Machine-learning estimates, not calculations

According to ML-predicted HSE06, Ge on Si's site next to interstitial Cl in diamond cubic Si (space group Fd-3m) (remark: shallow levels aren't counted) has a charge-state transition level (+1/0) referenced to the VBM of 1.07 eV. At the ML-estimated HSE06 level, the complex formed by rhenium incorporated on the aluminum sublattice and silicon incorporated on the oxygen sublattice (Re(Al)–Si(O)) in theta-Al2O3 (remark: shallow levels aren't counted) shows a charge-state transition level (+1/0) referenced to the VBM of 3.42 eV. At the ML-estimated HSE06 level, Ca on Hf's site next to S on O's site in HfO2 (space group Pca21) (remark: shallow levels aren't counted) shows a charge-state transition level (-2/-3) referenced to the VBM of 6.03 eV. At the ML-HSE06 level, the complex formed by gallium incorporated on the carbon sublattice and beryllium in an interstitial position (Ga(C)–Be(i)) in 4H-SiC (remark: shallow levels aren't counted) shows a charge-state transition level (+1/-1) referenced to the VBM of 2.74 eV.